Estimated by a model fitted to DFT

Formula & System & Functional & Migration barrier [eV] \\
\hline
monoclinic HfO2 & diffusion of interstitial Al, q = +1 & ML-estimated r2SCAN & 2.59 \\
4H-SiC & S–vacancy pair moving on the Si sublattice, q = -1 & estimated r2SCAN & 4.45 \\
AlN & diffusion of interstitial I, q = +3 & estimated HSE06 & 1.94 \\
diamond-cubic C & diffusion of interstitial As, q = -1 & ML-estimated r2SCAN & 4.83 \\